Machine-learned estimates follow: all values approximate what the named method would give, and none is a calculation or measurement. Some random noise has been added.

Our ML-r2SCAN estimate of the interface segregation energy (lowest-energy interface site minus semiconductor bulk site) for an interface between EuSi2 and SiGe(001) containing Ti at an interstitial site (remark: an idealized interface) is -1.9 eV.
If you need the segregation energy (best interface site versus semiconductor bulk, negative values favour pile-up) for In substituting for Si at the boundary between Si3Ge(001) and a film of amorphous Al2O3 (remark: an idealized interface; a learned potential made the glass), ML-r2SCAN gives -0.8 eV.
For the segregation energy (minimum dopant energy over interface sites minus its energy within the semiconductor) of Bi on a host lattice site in the interfacial region of YGa6 (relaxed from COD 1523759)/Si(001) (remark: an idealized interface), ML-r2SCAN yields about -0.5 eV.
The short answer is that the ML-r2SCAN segregation energy per dopant atom for the Au interstitial at the interface between PtGe and Si(111) (remark: an idealized interface) is -1.9 eV.
ML-r2SCAN energy of segregation (dopant at the optimal interface site minus dopant in the semiconductor) for a substitutional Se atom at the Si(001) face beneath a layer of Ni5Ga3 (remark: an idealized interface): -1.0 eV.
System: Te occupying one Si site at the Si(111) face beneath a layer of Rh2Sn (remark: an idealized interface); functional: ML-r2SCAN; dopant segregation energy: -2.0 eV.
Result for the amorphous HfSiO4/Si(001) interface with the Au_i defect (remark: an idealized interface; a learned potential made the glass), ML-r2SCAN level, dopant segregation energy (best interface site relative to the semiconductor interior, negative if the interface is preferred): -0.9 eV.
The minimum segregation energy (interface minus semiconductor interior, at the most favourable site) that ML-r2SCAN assigns to the Cl interstitial at an interface site in the Mo3Ge/Si(111) stack (remark: an idealized interface) is -2.91 eV.
Result for Sb substituting for Si at the buried interface of amorphous Tb2O3-covered Si(001) (remark: an idealized interface; a learned potential made the glass), ML-r2SCAN level, interfacial segregation energy: about 0.1 eV.
Checked the ML-r2SCAN interface segregation energy (lowest-energy interface site minus semiconductor bulk site) for vanadium at an interstitial site at the plane of contact between Zn and SiGe(110) (remark: an idealized interface) and got -1.8 eV.
Based on ML-r2SCAN, the interfacial dopant segregation energy for the Mg_Si substitutional defect at the boundary between SiGe(110) and a film of Mg (remark: an idealized interface) is estimated at -1.5 eV.
With the ML-r2SCAN functional, the interfacial dopant segregation energy for the vanadium interstitial at the interface between TiSi and Ge(111) (remark: an idealized interface) works out to -2.6 eV.
ML-r2SCAN | Mg at a site normally held by Si at the SiGe(001) face beneath a layer of Cr (bcc) (remark: an idealized interface) | segregation energy (best interface site versus semiconductor bulk, negative values favour pile-up) | -1.39 eV
System: an interface between TaPd3 and Ge(111) containing substitutional S (remark: an idealized interface); functional: ML-r2SCAN; interface segregation energy (lowest-energy interface site minus semiconductor bulk site): -2.34 eV.
If ML-r2SCAN is used for Cu at an interstitial site at the plane of contact between amorphous Zr0.6Tm0.4O1.54N0.17 and Si(001) (remark: an idealized interface; a learned potential made the glass), the resulting dopant segregation energy is -1.9 eV.
Density functional theory with ML-r2SCAN puts the segregation energy (final minus initial energy as the dopant leaves the semiconductor interior for the best interface site) for an interface between NbIr (relaxed from COD 2310164) and SiGe(001) containing the Sn-on-Si substitution (remark: an idealized interface) at about -0.2 eV.
